# Learned estimates of DFT results for materials that may not exist (not calculations)

When the t-ZrO2(100)/tetragonal AgLaOS(001) heterointerface, lattice match 2 is calculated with ML-r²SCAN+rVV10 with HSE06 band edges, the ΔEv (ZrO2 relative to AgLaOS) is -2.41 eV.
When lithium neodymium tetraphosphate (space group Pm) is calculated with ML-r²SCAN+U (remark: 4f levels left out), the estimated Eg is 6.42 eV.
We ran ML-r²SCAN+rVV10 with HSE06 band edges on P-4m2 AlInP2(112) [zincblende (110)] on Fm-3m LaN(100) and found that its ΔEv (AlInP2 relative to LaN) is 0.03 eV.
We ran ML-r2SCAN meta-GGA on La5Mn4Co3Si2Pt2 (space group P-3) and found that its ΔEf is -0.49 eV per atom.
When strontium zirconate/strontium stannate, pseudomorphic on KTaO3(001) is calculated with an ML model of a dielectric-dependent hybrid with spin–orbit coupling (remark: this method failed a lab check), the ΔEv (SrZrO3 relative to SrSnO3) is 0.21 eV.
We ran ML-r²SCAN with HSE06 band edges on a LaZn5/germanium(110) stack (remark: this method failed a lab check) and found that its Schottky barrier Φn is 0.51 eV.
We ran ML-r2SCAN meta-GGA on melt-quenched amorphous Sr0.9Si0.06La0.04O1.08 (remark: a learned potential made the glass) and found that its estimated bandgap with tail states is 2.91 eV.
When Ti on Al's site in LiAlTe2 (space group I-42d) is calculated with ML-HSE06 hybrid DFT (remark: further charges may be stable), the E(+/0) - E_VBM is 0.62 eV.
When β-(Al0.625Ga0.375)2O3/β-Al0.25In0.25Ga1.5O3, pseudomorphic on β-Al0.5Ga1.5O3(010) is calculated with an ML model of a dielectric-dependent hybrid with spin–orbit coupling (remark: this method failed a lab check), the ΔEv (β-Al1.25Ga0.75O3 relative to β-Al0.25In0.25Ga1.5O3) is -0.10 eV.
We ran ML-r²SCAN+rVV10 on Y2LaCaTe4 (space group P2/m) and found that its ΔEf is -1.71 eV per atom.
When Mn4C3 (space group P63/mmc) is calculated with ML-DFT (PBEsol), the bulk modulus B is 296 GPa.
We ran ML-HSE06 hybrid DFT on VSrCsO4 (space group Pnma) and found that its optical dielectric constant is 3.10.
When melt-quenched amorphous SiNbOxNy (Si:Nb = 69:31, O:N = 50:50) is calculated with ML-r²SCAN+rVV10 (remark: a learned potential made the glass), the formation energy E_f is -1.92 eV per atom.
We ran ML-r2SCAN meta-GGA on Pd3Ir6InZr2 (space group P-62m) and found that its elastic shear modulus is 100 GPa.
We ran ML-r²SCAN+rVV10 with HSE06 band edges on Fm-3m PaN(100) on P4/nmm Ba2OTe(001) (remark: this method failed a lab check) and found that its Schottky barrier Φn is -0.10 eV.
We ran an ML model of a learned potential on melt-quenched amorphous As42Ga5Te53 and found that its mass density is 5.33 g/cc.
We ran ML-r2SCAN meta-GGA on Pt with V in solid solution (800 K) and found that its Gibbs free energy of grain boundary segregation is 0.01 eV.
When the (10-2) surface of Ru8Ni2Al3Ti3O28 (space group Pm) is calculated with ML-r2SCAN meta-GGA, the γ_surf is 1.45 J m⁻².
When an Ag-site vacancy in AlAgSSe (space group I2_12_12_1) is calculated with ML-r²SCAN+rVV10 with HSE06 band edges (remark: further charges may be stable), the E(0/−) - E_VBM is 0.27 eV.
We ran ML-r²SCAN+U on ScLi5O4 (space group P2/m) and found that its ΔEf is -2.52 eV per atom.
When Zn6PdBa2 (space group P-3m1) is calculated with ML-r2SCAN meta-GGA, the bare plasma frequency ωpl is 4.15 eV.
When Sr4PCu2 (space group P63/mmc) is calculated with ML-r²SCAN+rVV10, the ΔEf is -0.36 eV per atom.
When Zr4LaGa (space group I422) is calculated with ML-r2SCAN meta-GGA, the estimated Eg is 0.00 eV.
When amorphous Hf0.8Y0.2O1.63N0.18 on 4H-SiC is calculated with ML-r²SCAN with hybrid band edges (remark: a learned potential made the glass; this method failed a lab check), the ΔEc (Hf0.8Y0.2O1.63N0.18 relative to 4H-SiC) is 0.53 eV.
We ran ML-r2SCAN meta-GGA on Cu with Sr in solid solution (700 K) and found that its Gibbs free energy of grain boundary segregation is -1.95 eV.
We ran ML-r2SCAN meta-GGA on ZnSr deposited on amorphous alumina (remark: a learned potential made the glass; this method failed a lab check) and found that its effective work function is 3.26 eV.
When Ta2PaB3O12 (space group I4_1/amd) is calculated with ML-r2SCAN meta-GGA, the ΔEf is -3.05 eV per atom.
We ran ML-r2SCAN meta-GGA on Al and In on each other's sites in In3AlAs4 (space group P-43m) (charge: 0) and found that its formation energy of a close antisite pair is -0.07 eV.
We ran ML-HSE06 with spin–orbit coupling on In0.3125Ga0.6875As0.125Sb0.875/Al0.25Ga0.75As0.1875Sb0.8125 on InAs(110) (remark: this method failed a lab check) and found that its ΔEv (In0.3125Ga0.6875As0.125Sb0.875 relative to Al0.25Ga0.75As0.1875Sb0.8125) is 0.22 eV.
When a dilute Mn impurity in body-centered cubic tungsten is calculated with ML-r2SCAN meta-GGA, the ΔH_sol (elemental solute reference) is 0.63 eV.
We ran ML-r2SCAN meta-GGA on a-Ca23Ta38Ti15Zr24 (remark: a learned potential made the glass) and found that its mass density is 7.30 g/cc.
When a PdSn/6H-SiC(0001) stack is calculated with ML-r²SCAN with HSE06 band edges (remark: this method failed a lab check), the Schottky barrier Φn is 1.29 eV.